Rough figures, taken from calculations and perturbed at random

4H-SiC (space group P63mc), Al at a Si site next to an extra, interstitial O atom / approximate HSE06 / binding energy evaluated at the valence band's top: 1.19 eV
zinc-blende GaAs (space group F-43m), B on Ga's site next to Zn on Ga's site / approximate HSE06 / complex binding energy for total charge -1: 0.45 eV
monoclinic HfO2, Y on Hf's site next to a vacancy of O / approximate HSE06 / stabilization energy of the pair in Y_Hf(-1) + v_O(+1) → Y_Hf–v_O(0): 0.78 eV
α-Al2O3 (space group R-3c), nearest-neighbor pair of hafnium substituting for aluminum and chlorine replacing an oxygen atom / approximate HSE06 / binding energy associated with Cl_O(+1) + Hf_Al(+1) → Cl_O–Hf_Al(+2): -0.44 eV